Approximate values from a learned model for possibly hypothetical materials (not calculations).

When the (110) surface of Mg2Ru5Si4 (Pbam) is calculated with ML-r2SCAN meta-GGA, the E_vac − EF is 4.30 eV. When FeCuRh (I41/amd) is calculated with ML-r2SCAN meta-GGA, the average linear thermal expansion coefficient at 300 K is 11.2 ppm/K. When the SrSnO₃/KTaO₃ heterojunction grown on CaTiO₃(001) is calculated with an ML model of a dielectric-dependent hybrid + SOC (remark: this method failed a lab check), the valence band offset (first layer relative to the second layer) is -0.34 eV. When In0.5Al0.5P/Al0.8125Ga0.1875As on AlP0.6875Sb0.3125(001) is calculated with ML-HSE06 + SOC (remark: this method failed a lab check), the conduction band offset (second layer relative to the first layer) is 0.10 eV. We ran ML-r2SCAN meta-GGA on Rb3NpF7 (Cm) and found that its enthalpy of formation is -3.49 eV per atom. When the InGaAs₂(001)/NbNi₃ interface is calculated with ML-r2SCAN meta-GGA, the specific interfacial energy is 0.89 J m⁻². We ran ML-r²SCAN+rVV10 with HSE06 band edges on the Pb(001)/TiO₂(101) (rutile type) interface and found that its n-SBH is 0.40 eV. We ran ML-HSE06 hybrid DFT on Ca2CoPoO6 (P21/c) and found that its predicted band gap Eg is 1.63 eV. When orthorhombic BTe₂ (Pmm2) is calculated with ML-HSE06 hybrid DFT, the predicted band gap Eg is 0.38 eV. We ran ML-r2SCAN meta-GGA on orthorhombic HfTi₂N (Cmmm) and found that its elastic shear modulus is 100 GPa. When tetragonal NaSrHgBi (P4/nmm) is calculated with ML-HSE06 hybrid DFT, the predicted band gap Eg is 0.51 eV. We ran an ML model of the study of adsorption in HSE06 (starting from r²SCAN's structures) on the (110) surface of Sr2MgBiP (Cmc21) and found that its H adsorption energy (HSE06) is 0.28 eV. When the (100) surface of RbSb4F13 (I-4) (from the bulk band edges) is calculated with ML-r2SCAN meta-GGA, the VBM depth below vacuum is 7.86 eV. We ran ML-HSE06 hybrid DFT on cubic BaSrInNbO₆ (F4̄3m) and found that its ε∞ is 4.15. We ran ML-r²SCAN+rVV10 with HSE06 band edges on hexagonal CdSe(112̄0) with a tetragonal Ba₂HfS₄(001) overlayer and found that its valence band offset (film relative to the substrate) is -0.27 eV. We ran ML-r²SCAN with HSE06 band edges on a H interstitial in orthorhombic scandium(III) sulfide (Fddd) (optimal growth conditions for forming the defect) (remark: further charges may be stable) and found that its midgap formation energy is 0.91 eV.